Surrogate-model predictions

compound  method  remark  work of separation [J/m²]
hexagonal Ho(0001) on a scheelite-type HfGeO₄(112) substrate  ML-predicted r2SCAN+rVV10  this method failed a lab check: work of separation  3.29
orthorhombic HfSi(001) on a rhombohedral NaInS₂(101̄1) substrate  ML-predicted r2SCAN+rVV10  this method failed a lab check: work of separation  1.4